# Values estimated by a neural network

[ML-r2SCAN+rVV10 with HSE06 band edges] AgZrMnSiSe4 [I-4], Zr on Mn's site, in the growth that favours it most (remark: further charges may be stable): defect formation energy E^f for a mid-gap Fermi level = 1.98 eV
[ML-r²SCAN] PtAuTeO₆ [C2/c]: valence-band hole effective mass = 2.20 mₑ
[ML-r²SCAN] a-SiO₂/TeO_x/a-HfO₂ (10.9×10¹⁴ Te atoms/cm² in the interlayer) (remark: a learned potential made the glass; this method failed a lab check; the HfO2 is largely crystalline): threshold voltage shift = -0.913 V
[ML-r²SCAN] (001)-oriented PuCuMgS₃ surface [P2₁/m], from the bulk band edges: ionization potential (IP) = 4.82 eV
[ML-r²SCAN] amorphous SiO2/HfO2 with an oxide layer of 75% Na and 25% Pm (remark: a learned potential made the glass; this method failed a lab check; the HfO2 is largely crystalline): threshold voltage shift = -1.371 V
[ML-HSE06] La₂Bi₉SbTe₉S₉ [P2₁]: predicted band-gap energy = 1.16 eV
[an ML model of a dielectric-dependent hybrid + spin-orbit coupling] LaGaO₃/PbTi₀.₅Hf₀.₅O₃ heterostructure, (001) orientation, at the in-plane lattice constant of KTa₀.₂₅Nb₀.₇₅O₃ (remark: this method failed a lab check): E_v(LaGaO₃) - E_v(PbHf₀.₅Ti₀.₅O₃) = -1.00 eV
[ML-r2SCAN+U, with HSE06's ε∞] Sr3ZrTiO7 [P21]: ε_s = 52.5